# Surrogate-model predictions for known or invented materials (not simulated directly)

- rhombohedral Lu2PdRu3(0001) in No. 166: ML-r²SCAN E_vac − EF 2.93 eV
- orthorhombic La9ScAl6Cu2O27 in No. 38: ML-HSE06 clamped-ion dielectric permittivity ε(∞) 4.81
- Sb/amorphous ZrO2 interface: ML-r²SCAN (remark: a learned potential made the glass; this method failed a lab check) effective metal work function 4.52 eV
- rhombohedral RbAuF6(0001) in No. 166, from the bulk band edges: ML-r²SCAN IP 8.94 eV
- monoclinic PdAgAu4 in No. 12, neutral missing Au atom (v_Au), Au-rich growth conditions: ML-r²SCAN formation energy E_f 0.67 eV
- amorphous La80Zr10Hf10 oxide: ML-r2SCAN with HSE06's shift (remark: a learned potential made the glass; this method failed a lab check) predicted optical band gap (Tauc) 5.06 eV
- Li(110)/rutile-structured TiO2(100) interface: ML-r2SCAN+rVV10 with HSE06 band edges φBn 0.23 eV
- tetragonal SrPt2Au4 in No. 139: ML-r²SCAN bulk modulus K 135 GPa
- tetragonal ScMn2Sn2(103) in No. 139: ML-r²SCAN E_vac − EF 4.18 eV
- cubic ordered Ga0.875Al0.125As in No. 216, Mg replacing Al (Mg_Al): ML-HSE06 (remark: further charges may be stable) (0/-1) defect level above the top of the valence band 0.04 eV
- hexagonal Zr5Sb3S in No. 193: ML-r2SCAN+rVV10 ΔEf -1.08 eV/atom
- amorphous Fe–Co–B (46 at.% Fe, 21 at.% Co and 33 at.% B): ML-r²SCAN (remark: a learned potential made the glass; the modulus is about 15% above a fully relaxed glass's) modulus of elasticity 210 GPa
- amorphous tin indium oxide (Sn0.66In0.34O1.83): ML-r2SCAN+rVV10 (remark: a learned potential made the glass) energy of formation ΔEf -1.76 eV/atom
- Cu(001)/Y2Si2O7(110) interface: ML-r2SCAN+rVV10 (remark: this method failed a lab check) interface separation energy 0.96 J/m²
- hexagonal YSc2InBiAu5 in No. 187: ML-r²SCAN free-carrier plasma frequency 3.48 eV
- cubic CuMn3O4(211) in No. 223: an ML model of the study of adsorption in HSE06+D4 (starting from r2SCAN's structures) CO adsorption energy (HSE06+D4) -1.11 eV
- monoclinic Tm4SiAg2Te6Se3 in No. 6: ML-r²SCAN (remark: without LO-TO splitting) highest optical phonon frequency at Γ 348 1/cm
- Cu5Au6 in Immm, (103) surface: ML-r²SCAN surface energy per unit area 1.15 J/m²
- monoclinic Na3Li3U2TlCuS8 in No. 15: ML-HSE06 clamped-ion dielectric permittivity ε(∞) 5.43
- rhombohedral LiSc2O in No. 166: ML-HSE06 predicted bandgap energy 0.00 eV
- amorphous La45Ga33Sr12Ti10 oxide: ML-r²SCAN (remark: a learned potential made the glass) per-atom formation energy -3.08 eV/atom
- cubic Ru21Ge2B6 in No. 225: ML-r²SCAN αV/3 at room temperature 8.4 ppm/°C
- amorphous Ge–Si–As–Te–Se (17 at.% Ge, 10 at.% Si, 26 at.% As, 42 at.% Te and 5 at.% Se): ML-r2SCAN+D3 (remark: a learned potential made the glass) per-atom formation energy 0.05 eV/atom
- cubic ordered Ga0.25Al0.75N in No. 215, Si replacing Al (Si_Al), growth conditions most conducive to defect formation: ML-r2SCAN with HSE06 band edges (remark: further charges may be stable) formation energy with the Fermi level at midgap -0.53 eV